Estimated by a model fitted to DFT

Compound, Symmetry, Case, Method, Result
cubic InP, F-43m, B on In's site next to interstitial C, ML-estimated HSE06, stabilization energy of the pair in B_In(0) + C_i(0) → B_In–C_i(0) 1.03 eV
anatase TiO2, -, "extra, interstitial sodium atom beside tin substituting for titanium", surrogate HSE06, binding energy at E_F = the conduction band's bottom 0 eV